Estimates, from a fitted model

Columns: ML-estimated hardness [GPa]; ML-estimated Debye temperature θ_D [K]; ML-estimated highest zone-centre phonon frequency [cm⁻¹]; ML-estimated polycrystalline Young's modulus [gigapascals]; ML-estimated atomic volume [Å³]
Ni1.8Cr0.2FeGe 4.23, 330, 281, 134, 12.0
V4Se 6.5, 430, 343, 199, 14.0
Pr4Co1.96Ni0.04Mg0.986Ge4 5.5, 280, 281, 110, 22
MgNb2O 6.4, 410, 507, 218, 14.1
Rb2TeO4 1.77, 220, 804, 37.8, 19.5
CrPd2 2.94, 330, 220, 189, 14.4
Se2.75Ga0.25 1.01, 160, 311, 24.8, 28
CrMgGe 4.08, 340, 299, 103, 16.7
Sc0.9Ho0.1BO3 8.3, 660, 1323, 192, 10.5
Sr2Er2Rh6C13 9.7, 370, 1517, 152, 13.1
Re0.42Mo0.58 7.4, 370, 249, 328, 15.2
PdBRh 8.3, 330, 636, 192, 11.8
LaCl3F12 1.09, 170, 792, 17.2, 16.7
Ta0.73W0.27C 15.4, 570, 630, 497, 10.8
cubic Ta0.6Mo3.4 (Im-3m) 3.37, 420, 264, 326, 15.8
ZrTiWC3 27.5, 670, 700, 470, 11.1
Ta7Ni6 12.3, 320, 331, 260, 14.3
cubic In1.42Sb0.58Al (Pa-3) 1.53, 180, 230, 44.6, 26
Ag0.04Cs0.96ClO3 1.00, 180, 987, 17.8, 19.6
Pd0.2Pt2.8 0.74, 240, 199, 172, 15.0
KNd2TlTe4 1.41, 160, 142, 42.7, 36
Zr2C3 21.6, 690, 899, 340, 12.1
CaHfTaTiVC5 21.6, 560, 791, 341, 11.9
Pt0.79Ir0.21 1.00, 250, 183, 219, 14.8